Estimates for ideal, clean interfaces

Within ML-estimated r²SCAN+rVV10, TaRu(111)/Ti6O(0001) is found to have a W_sep of 5.05 J/m^2. Within ML-estimated r²SCAN+rVV10, β-Co(111)/W2C(111) is found to have a W_sep of 4.06 J/m^2. Within ML-estimated r²SCAN+rVV10, TaGe2(10-10)/PtSn(10-10) is found to have a W_sep of 2.34 J/m^2. Within ML-estimated r²SCAN+rVV10, Pd(111) on B-ended ReB2(0001) (rhenium diboride structure) (remark: this method has passed no lab check, and failed one on pairs that react) is found to have a W_sep of 3.48 J/m^2. Im-3m Na(100) on P-3m1 La2O2Se(0001) was studied in ML-estimated r²SCAN+rVV10 (remark: this method failed a lab check: work of separation), where its W_sep equals 0.34 J/m^2. Fe3O4(111)/Cd(0001) was studied in ML-estimated r²SCAN+rVV10, where its W_sep equals 1.43 J/m^2. Within ML-estimated r²SCAN+rVV10, RbF(100)/cubic CdS(100) is found to have a W_sep of 0.53 J/m^2. Within ML-estimated r²SCAN+rVV10, CuZn(110) on Pt-ended PtCoO2(0001) (delafossite structure) (remark: this method has passed no lab check, and failed one on pairs that react) is found to have a W_sep of 4.76 J/m^2. ZrB2(0001)/PtGeSe(010) was studied in ML-estimated r²SCAN+rVV10 (remark: this method failed a lab check: work of separation), where its W_sep equals 3.11 J/m^2. the Tl(0001)–Ta2B(101) (CuAl2 type) interface was studied in ML-estimated r²SCAN+rVV10 (remark: this method has passed no lab check, and failed one on pairs that react), where its W_sep equals 2.11 J/m^2. I4/m Nb5Se4(100) on P63/mmc Ru(0001) was studied in ML-estimated r²SCAN+rVV10, where its W_sep equals 2.39 J/m^2. CdP2(100)/GeF2(100) was studied in ML-estimated r²SCAN+rVV10, where its W_sep equals 0.45 J/m^2. Cmcm YGe3(021) on P-62m TaN(10-10) was studied in ML-estimated r²SCAN+rVV10, where its W_sep equals 2.65 J/m^2. BaS3(100)/SnO2(110) was studied in ML-estimated r²SCAN+rVV10, where its W_sep equals 1.39 J/m^2. Hf2S(0001)/HfTe3(001) was studied in ML-estimated r²SCAN+rVV10, where its W_sep equals 2.41 J/m^2. Ta2Ni(211)/PdCu3(110) was studied in ML-estimated r²SCAN+rVV10, where its W_sep equals 4.5 J/m^2. Within ML-estimated r²SCAN+rVV10, PtSi(011)/Hf2S(10-10) is found to have a W_sep of 2.6 J/m^2. Mo3B2(100)/CdZnTe2(001) [zincblende (100)] was studied in ML-estimated r²SCAN+rVV10 (remark: this method failed a lab check: work of separation), where its W_sep equals 2.5 J/m^2. the Ce(001)–MoO3(100) (molybdite type) interface was studied in ML-estimated r²SCAN+rVV10 (remark: this method failed a lab check: a work of adhesion's change between two substrates), where its W_sep equals 4.69 J/m^2. TiB2(10-11)/NbSe2(0001) was studied in ML-estimated r²SCAN+rVV10, where its W_sep equals 1.26 J/m^2. NiSi2(111)/Si(100) was studied in ML-estimated r²SCAN+rVV10 (remark: this method failed a lab check: work of separation), where its W_sep equals 1.92 J/m^2. tetragonal GeO2(110)/Ba2BiSbO6(10-14) was studied in ML-estimated r²SCAN+rVV10, where its W_sep equals 1.11 J/m^2. AlB2(0001)/Pt(110) was studied in ML-estimated r²SCAN+rVV10, where its W_sep equals 5.87 J/m^2. Mg(0001)/Sr3P4(110) was studied in ML-estimated r²SCAN+rVV10 (remark: this method failed a lab check: work of separation), where its W_sep equals 0.71 J/m^2.